Surrogate-model predictions

ML-predicted r²SCAN+rVV10 gives I4mm Pb2ZrTiO6(110) [perovskite (100)] on I-42m Cu2ZnSiTe4(001) an ideal work of separation of 0.9 J m-2. ML-predicted r²SCAN+rVV10 gives Pm-3m BaSnO3(110) on Fm-3m Cs2TeCl6(110) an ideal work of separation of 0.8 J m-2.